Estimates, from a fitted model

Columns: ML-estimated thermal conductivity k [W/m·K]; ML-estimated heat of formation [eV/atom]; ML-estimated Debye temperature Θ_D [K]; ML-estimated rigidity [GPa]
FeGa$_{3}$Te$_{10}$ (P2$_{1}$/m): 0.93 -0.26 190 18
CaB$_{6}$S$_{10}$: 3.20 -0.73 370 22
NaGdW$_{3}$O$_{11}$: 2.14 -2.54 330 41
LaAlTe$_{3}$: 0.75 -1.21 190 18
KScSb: 2.46 -0.75 220 19
Ti1.007STe: 4.22 -1.13 230 21
AgPrS$_{2}$: 1.02 -1.55 250 28
SrCS$_{3}$: 1.01 -1.07 260 15